Surrogate-model predictions

## GdTaO4(001) [P2/c] on top of NdGaO3(001) [Pnma]
ML-predicted r²SCAN+rVV10 results
work per unit area to separate the interface into two free surfaces: 2.12 J/m²

## LaSeF(10-10) [P63/mmc] on top of SrN6(011) [Fddd]
ML-predicted r²SCAN+rVV10 results
work per unit area to separate the interface into two free surfaces: 0.46 J/m²

## RuAl(111) [Pm-3m] on top of CuGaTe2(110) [I-42d]
ML-predicted r²SCAN+rVV10 results
remark: this method failed a lab check: work of separation
work per unit area to separate the interface into two free surfaces: 2.58 J/m²

## Cr2AlC(10-10) [P63/mmc] on top of CoSn2(101) [I4/mcm]
ML-predicted r²SCAN+rVV10 results
work per unit area to separate the interface into two free surfaces: 1.79 J/m²